Output of a DFT surrogate for known or invented materials (not simulated directly):

ML-r²SCAN+U, with HSE06's ε∞ run on Al3VO6 (R-3) finished: static dielectric constant ε0 = 12.5
ML-DFT (r2SCAN) run on Cs3RbCdReN3O10 (R3, no. 146) finished: static dielectric constant ε0 = 7.8
ML-r²SCAN+U and HSE06 run on Ta8Mn7VFe8O48 (P1, no. 1) finished: static dielectric constant ε0 = 22.6
ML-r²SCAN and r²SCAN+rVV10 run on CsScP2S7 (C2, no. 5) finished: static dielectric constant ε0 = 8.1
ML-r²SCAN+U, with HSE06's ε∞ run on CaYNiTaO6 (Pc, no. 7) finished: static dielectric constant ε0 = 19.5
ML-r²SCAN+rVV10 run on Li2SrCa2Ge2Te4Se2 (R-3m, no. 166) finished: static dielectric constant ε0 = 51.6
ML-r²SCAN+U and HSE06 run on Ti2O3(NO3)2 (C2/m, no. 12) finished: static dielectric constant ε0 = 11.7
ML-DFT (r2SCAN) run on LaBi(BO3)2 (R-3, no. 148) finished: static dielectric constant ε0 = 24.4
ML-hybrid DFT (HSE06) run on GdYGaAlO6 (I41/a, no. 88) finished: static dielectric constant ε0 = 17.4
ML-PBEsol+U run on magnesium lutetium oxide (MgLu2O4) (I41/a, no. 88) finished: static dielectric constant ε0 = 13.1
ML-DFT (r2SCAN) run on magnesium rhodium tantalum oxide (Mg2RhTaO6) (P63/mmc, no. 194) finished: static dielectric constant ε0 = 15.4
ML-DFT (r2SCAN) run on strontium barium tungsten oxide (SrBa2WO6) (R3, no. 146) finished: static dielectric constant ε0 = 23.1
ML-r²SCAN and r²SCAN+rVV10 run on cadmium beryllium selenide (CdBeSe2) (Cm, no. 8) finished: static dielectric constant ε0 = 9.1
ML-r²SCAN and r²SCAN+rVV10 run on K2CuMn2HS4 (P-1, no. 2) finished: static dielectric constant ε0 = 8.1
ML-DFT (r2SCAN) run on MgZnZrO4 (C2) finished: static dielectric constant ε0 = 15.6
ML-r²SCAN and r²SCAN+rVV10 run on SbAs3Se6 (P21/m, no. 11) finished: static dielectric constant ε0 = 73